Approximate values from a learned model for known or invented materials

| Formula | Symmetry | Case | Theory | Remark | Result |
|---|---|---|---|---|---|
| Pt6Sc5Zr | Cmmm | - | ML-DFT-r2SCAN | - | formation energy -1.25 eV atom⁻¹ |
| Ba2O8Se3 | P-1 | - | ML-DFT-HSE06 | - | estimated E_gap 4.91 eV |
| La2CaO4 | Cmce | Ca migration by the vacancy mechanism, charge: 2, path: the easiest | ML-HSE06 on a learned potential's paths | - | diffusion energy barrier 1.63 eV |
| KNb3Ni8Sn5Sr2 | Pmmm | - | ML-DFT-r2SCAN | - | rigidity modulus 27.4 GPa |
| CuF9PbSb | P21/c | - | ML-DFT-r2SCAN | - | estimated E_gap 1.58 eV |
| BaNiCu2O4 | Amm2 | - | ML-DFT-r2SCAN | - | hole eff. mass 1.94 m_e |
| amorphous Al54Mg41Hf5 oxide | - | - | ML-r2SCAN+rVV10 | a learned potential made the glass | per-atom formation energy -3.16 eV atom⁻¹ |
| Ce(111) bonded to anti-CdI2-structured Ta2C(0001) | - | - | ML-r2SCAN+rVV10 | this method failed a lab check | work of separation 3.55 J m-2 |
| Ge9Pd25 | P-3 | - | ML-DFT-r2SCAN | - | estimated E_gap 0.00 eV |
| AuIrO2 | R-3m | - | ML-DFT-r2SCAN | - | B0 200 GPa |
| indium vanadate | Cmcm | vanadium vacancy (Vac_V) | ML-DFT-HSE06 | further charges may be stable | ε(+1/0) − Ev 2.40 eV |
| tetragonal MnIr(101) deposited on tetragonal AcOCl(001) | - | - | ML-r2SCAN+rVV10 | this method failed a lab check | work of separation 0.70 J m-2 |
| a-In0.6Lu0.4O0.91N0.39/4H-SiC interface | - | - | ML-r2SCAN with hybrid band edges | a learned potential made the glass; this method failed a lab check | CBO (barrier for electrons) -1.80 eV |
| Ga5Ge2 | I4/mmm | - | ML-DFT-PBEsol | - | ρ(300 K) 14.9 uOhm cm |
| C5H9NO6S | P-1 | - | ML-DFT-r2SCAN | - | r2SCAN high-frequency relative permittivity 2.56 |
| AlAs0.6875P0.3125/In0.0625Ga0.9375As0.8125P0.1875 on GaAs(001) | - | - | ML-HSE06 with spin–orbit coupling | this method failed a lab check | ΔEv (AlAs0.6875P0.3125 relative to In0.0625Ga0.9375As0.8125P0.1875) -0.63 eV |
| O3Sn2Sr(010) slab | C2/c | from the bulk band edges | ML-DFT-r2SCAN | - | ionization energy 4.33 eV |
| PbSnO3/BiGaxIn1−xO3 (x = 0.5) heterojunction on a (001) Ba0.5Sr0.5ZrO3 substrate | - | - | an ML model of a dielectric-dependent hybrid with spin–orbit coupling | this method failed a lab check | ΔEc (BiGa0.5In0.5O3 relative to PbSnO3) 0.52 eV |
| Au11KSn20 | P-3m1 | - | ML-r2SCAN+rVV10, from the Fermi surface | - | ⟨ħω_p⟩ 3.89 eV |
| Ca5Si3/4H-SiC(0001) interface | - | - | ML-DFT-r2SCAN | - | interface energy 1.61 J m-2 |
| a-S34Sb27As26Ga13 | - | - | ML-r2SCAN+rVV10 | a learned potential made the glass | per-atom formation energy -0.20 eV atom⁻¹ |
| a-Se46As31Si23 | - | - | ML-r2SCAN with HSE06's shift | a learned potential made the glass; this method failed a lab check | estimated Eg (Tauc) 1.84 eV |
| hexagonal Hf(10-11) contact on cubic FeSi(100) | - | - | ML-r2SCAN+rVV10 with HSE06 band edges | this method failed a lab check | electron injection barrier 0.78 eV |
| Fe4LiN4 | P-43m | - | ML-DFT-r2SCAN | - | ρ(300 K) 68 uOhm cm |
| cubic pyrochlore calcium pyrotantalate | - | - | ML-HSE06 with spin-orbit coupling | - | estimated E_gap 3.55 eV |
| Tl2ZnCl4 | Pnma | (102) surface, from the bulk band edges | ML-r2SCAN+rVV10 | - | ionization energy 6.93 eV |
| cubic Si(100) with an orthorhombic BaCu2Se2(100) overlayer | - | - | ML-r2SCAN+rVV10 with HSE06 band edges | - | ΔEv (BaCu2Se2 relative to Si) -0.30 eV |
| AlAs1−xSbx (x = 0.25)/ZnSe1−xTex (x = 0.5) heterojunction on a (110) ZnTe substrate | - | - | ML-HSE06 with spin–orbit coupling | this method failed a lab check | ΔEv (AlAs0.75Sb0.25 relative to ZnSe0.5Te0.5) 0.37 eV |
| a-Se61Sb23Al9Te7 | - | - | ML-r2SCAN+rVV10 | a learned potential made the glass | per-atom formation energy -0.26 eV atom⁻¹ |
| Zr4Ni2Ga5 | P2/m | (001) surface | ML-DFT-r2SCAN | - | workfunction 4.22 eV |
| Ti(0001) on MoSi2(001) (molybdenum disilicide structure) | - | - | ML-r2SCAN+rVV10 | this method failed a lab check | work of separation 4.74 J m-2 |
| C16H10N4 | P-1 | - | ML-DFT-HSE06 | - | estimated E_gap 2.83 eV |